Estimates for ideal, clean interfaces

Q: What does ML-estimated r2SCAN+rVV10 give for YTaO4(010) [P2/c] grown on KI(110) [Fm-3m]?
A: The ideal work of separation is 0.32 J m⁻².

Q: What does ML-estimated r2SCAN+rVV10 give for Pt(100) [Fm-3m] grown on ZrTe5(010) [Cmcm]?
A: The ideal work of separation is 1.77 J m⁻².

Q: What does ML-estimated r2SCAN+rVV10 give for Im-3m Ir3Ge7(110) on Pm-3m Ti3AlC(100)?
A: The ideal work of separation is 2.98 J m⁻².

Task: estimate the ML-estimated r2SCAN+rVV10 result for NiSb(0001) [P63/mmc] grown on OsP2(001) [Pnnm] (remark: this method failed a lab check: work of separation).
Answer: ideal work of separation 3.06 J m⁻²

Task: estimate the ML-estimated r2SCAN+rVV10 result for WC(10-10) [P-6m2] grown on Ni3Sn4(100) [C2/m].
Answer: ideal work of separation 3.4 J m⁻²

Q: What does ML-estimated r2SCAN+rVV10 give for P-4m2 Ga2AsP(112) [zincblende (110)] on F-43m GaP(100)?
A: The ideal work of separation is 1.52 J m⁻².

Q: What does ML-estimated r2SCAN+rVV10 give for SrPd2(100) [Fd-3m] grown on SrO2(001) [I4/mmm] (remark: this method failed a lab check: work of separation)?
A: The ideal work of separation is 1.41 J m⁻².

Q: What does ML-estimated r2SCAN+rVV10 give for Ta2B(001) [I4/mcm] grown on LiBr(100) [Fm-3m] (remark: this method failed a lab check: work of separation)?
A: The ideal work of separation is 0.45 J m⁻².

Q: What does ML-estimated r2SCAN+rVV10 give for Rh(110) [Fm-3m] grown on Pt(110) [Fm-3m]?
A: The ideal work of separation is 5.72 J m⁻².

Q: What does ML-estimated r2SCAN+rVV10 give for the B-terminated MgB2(0001)–Os(0001) interface (remark: this method has passed no lab check, and failed one on pairs that react)?
A: The ideal work of separation is 5.56 J m⁻².

Q: What does ML-estimated r2SCAN+rVV10 give for IrO2(110) [P42/mnm] grown on Li3P(10-10) [P63/mmc] (remark: this method failed a lab check: work of separation)?
A: The ideal work of separation is 1.95 J m⁻².

Task: estimate the ML-estimated r2SCAN+rVV10 result for CoAl(110) [Pm-3m] grown on Sb2TeSe2(0001) [R3m] (remark: this method failed a lab check: work of separation).
Answer: ideal work of separation 1.2 J m⁻²

Task: estimate the ML-estimated r2SCAN+rVV10 result for Pb(111) on Pd2Si(10−11) (Fe2P structure) (remark: this method has passed no lab check, and failed one on pairs that react).
Answer: ideal work of separation 1.63 J m⁻²

Q: What does ML-estimated r2SCAN+rVV10 give for Cr3Si(110) [Pm-3n] grown on Nb3B2(100) [P4/mbm]?
A: The ideal work of separation is 5.72 J m⁻².

Q: What does ML-estimated r2SCAN+rVV10 give for NiSi2(111) [Fm-3m] grown on TbNiSb(100) [F-43m] (remark: this method failed a lab check: work of separation)?
A: The ideal work of separation is 2.02 J m⁻².

Task: estimate the ML-estimated r2SCAN+rVV10 result for HfSi(001) [Pnma] grown on HgF2(111) [Fm-3m] (remark: this method failed a lab check: work of separation).
Answer: ideal work of separation 3.87 J m⁻²